Output of a DFT surrogate for known or invented materials (not simulated directly):

With ML-HSE06 + spin-orbit coupling, we obtain for the Zn0.3125Cd0.6875Se/MgTe heterojunction grown on ZnTe(001) (remark: this method failed a lab check) a valence band step from the second layer to the first layer of -0.2 eV. With ML-r2SCAN, we obtain for a solid solution of chlorine in silver at a temperature of 800 K a grain boundary segregation free energy of -0.5 eV. With ML-optB86b-vdW, we obtain for Ta6Mn27Nb3Cu2Ni2 (space group P3m1, trigonal) a formation energy from the elements of -0.1 eV atom⁻¹. Calculations on Hf27Pb7.2Al1.8O64 glass with ML-r2SCAN+rVV10 (remark: a learned potential made the glass) yield a formation energy of -3.3 eV atom⁻¹. With ML-r2SCAN, we obtain for SrSnF4 (space group P4/nmm, tetragonal) an effective mass of a hole (m*_h) of 2.4 m_e. Calculations on the (10-12) surface of Ti5Sb3 (space group P63/mcm) with ML-r2SCAN yield a surface energy per unit area of 1.1 J m-2. With ML-PBEsol, we obtain for Be3Al2Fe3Si2B3 (space group P63/mmc) a formation energy from the elements of -0.3 eV atom⁻¹. Calculations on the Po vacancy in Ag2MgSiPo3S (space group Cm, monoclinic) with ML-HSE06 (remark: further charges may be stable) yield an acceptor ionization energy (0/1−) of 0.6 eV.